Surrogate-model predictions (not simulated directly).

[ML-r2SCAN+rVV10] C14H8Br2 in #4: average electron effective mass = 3.9 m_0
[ML-r2SCAN+rVV10] Cs2Zr(BO3)2 in #166: average electron effective mass = 0.99 m_0
[ML-r2SCAN+rVV10] RbCePo2 in #194: average electron effective mass = 23.7 m_0
[ML-r2SCAN+rVV10, without spin-orbit coupling, over all directions] ZnSnSeS in R3c: average electron effective mass = 0.47 m_0
[ML-r2SCAN meta-GGA] RaSnTeO6 in P-6c2: average electron effective mass = 0.42 m_0
[ML-r2SCAN+rVV10] Sr3Ac6Si2Ge4O24 in #121: average electron effective mass = 0.46 m_0
[ML-r2SCAN+rVV10] Cs3RbS4 in #71: average electron effective mass = 0.69 m_0
[ML-r2SCAN+rVV10] Mg2SnGeP4 in #82: average electron effective mass = 0.49 m_0